These calculated values have been blurred a little, so none is exact

| formula | symmetry | system | theory | remark | result |
|---|---|---|---|---|---|
| cubic Y2O3 | Ia-3 | Si on Y's site next to interstitial O | approximate DFT-HSE06 | the host may rearrange around Si_Y–O_i(0) | binding energy of the complex (isolated defects minus complex) for neutral defects 3.43 eV |
| baddeleyite-type hafnia | - | La–H complex (La_Hf–H_i) | approximate DFT-HSE06 | - | binding energy of the complex (isolated defects minus complex) for La_Hf′ + H_i′ → (La_Hf–H_i)′′ 0.18 eV |
| Si (silicon) | - | N–N complex (N_Si–N_Si) | approximate DFT-HSE06 | - | binding energy of the complex (isolated defects minus complex) for neutral defects 2.46 eV |
| alpha-quartz SiO2 | P3221 | F on O's site next to P on Si's site | approximate DFT-HSE06 | - | binding energy of the complex (isolated defects minus complex) for F_O′ + P_Si′ → (F_O–P_Si)′′ -0.16 eV |
| 3C-silicon carbide | #216 | C–N complex (C_Si–N_C) | approximate DFT-HSE06 | - | binding energy of the complex (isolated defects minus complex) for E_F = E_v + E_g/2 -0.03 eV |